Estimated by a model fitted to DFT

We ran ML-predicted r2SCAN+rVV10 on Pm-3m CuAu3(111) on Pm-3m NbRh3(111) and found that its work of separation per unit area is 3.67 J m-2.
We ran ML-predicted r2SCAN+rVV10 on monoclinic ScTaO4(11-1)/chalcopyrite MgGeP2(101) and found that its work of separation per unit area is 0.99 J m-2.